# Approximate values from a learned model for known or invented materials (not calculations)

Compound & Functional & Remark & Result \\
\hline
S$_{0.39}$Ge$_{0.26}$Sn$_{0.18}$Zr$_{0.17}$ glass & ML-r2SCAN+rVV10 & a learned potential made the glass & density 4.7 g/cm³ \\
silicon aluminum oxynitride glass (Al/(Si+Al) = 0.29, N/(N+O) = 0.2) & ML-HSE06 & a learned potential made the glass & estimated gap with tail states 4.9 eV \\
Hf$_{0.81}$Si$_{0.1}$Mg$_{0.05}$Al$_{0.04}$O$_{1.93}$ glass & ML-r2SCAN+rVV10 & a learned potential made the glass & Young's modulus 142 GPa \\
glassy Co$_{0.78}$Nb$_{0.11}$B$_{0.11}$ & ML-r2SCAN & a learned potential made the glass; the modulus is about 15% above a fully relaxed glass's & Young's modulus 164 GPa \\